## tetragonal InGeNbO₆ (space group P4₂nm)
ML-DFT-r2SCAN results
hole mass: 1.82 m_e

## amorphous (Al₂O₃)₀.₅₈(La₂O₃)₀.₄₂
ML-r2SCAN+rVV10 results
remark: a learned potential made the glass
density: 4.71 g/cm³

## monoclinic Mg₈Ir₂Zn (space group C2/m)
ML-DFT-r2SCAN results
energy of formation: -0.22 eV per atom

## orthorhombic AlH₂SBr₃ (space group Pmn2₁), (010)-oriented surface
ML-r2SCAN+rVV10 results
ionization potential: 7.24 eV

## In0.25Al0.125Ga0.625N/In0.125Ga0.875N on Al0.5Ga0.5N(10−10)
ML-HSE06 + spin-orbit coupling results
remark: this method failed a lab check
electron barrier from the first layer into the second: 0.17 eV

## amorphous La₀.₅₆Hf₀.₄₄O₀.₇₇₂N₀.₆₃₂
ML-r2SCAN+rVV10 results
remark: a learned potential made the glass
formation energy: -2.74 eV/atom

## hexagonal Ba₄Bi₂O₉ (space group P6₃/mmc)
ML-DFT-r2SCAN results
remark: without LO-TO splitting
top optical phonon: 652 cm⁻¹

## film of YGa₂ on Ga₂AsSb(110)
ML-DFT-r2SCAN results
interface energy: 0.46 J/m²

## orthorhombic gallium orthophosphate (GaPO₄) (space group Cmmm)
ML-DFT-r2SCAN results
energy of formation: -2.05 eV per atom

## Pd(111) on a SrHfO₃(001) (orthorhombic perovskite type) substrate
ML-r2SCAN+rVV10 with HSE06 band edges results
electron barrier: 2.73 eV

## monoclinic Mn₂TiTe₆ (space group C2/m)
ML-r2SCAN+rVV10 results
remark: without LO-TO splitting
top optical phonon: 246 cm⁻¹

## WSi₂(110) contact to 1L-SnS₂
ML-r2SCAN+rVV10 results
unrelaxed work of separation: 3.17 J/m²

## Tl(0001) on NbO(110) (niobium monoxide structure)
ML-r2SCAN+rVV10 results
remark: this method failed a lab check
work of separation: 1.67 J/m²

## amorphous La70Si19Hf11 oxynitride with 25% N
ML-r2SCAN+rVV10 results
remark: a learned potential made the glass
Young's modulus: 85 GPa

## orthorhombic Ti₂V₃B₆ (space group Cmmm)
ML-DFT-r2SCAN results
plasma frequency: 3.49 eV

## hexagonal Sr₂Ga₂Cu₂SiNi₂ (space group P-62m)
ML-DFT-r2SCAN results
shear modulus: 32.2 GPa